crystal  space group  method  elastic stiffness C11 [GPa]
As₄P₃S  Cmmm, no. 65  ML-r2SCAN  89